Estimates, from a fitted model

# ML-estimated linear thermal expansion coefficient [10⁻⁶/K]
Ir0.77Os0.23 = 5.8
Bi2Si2O7 = 8.2
bismuth monoxide = 16.5
Nd0.01Ho0.99VO4 = 4.7
TaSbPd = 9.6
Fe(NO3)2·2H2O = 23.4
AlZr4N3 = 8.6
Cs2TiGaI6Br3 = 33.1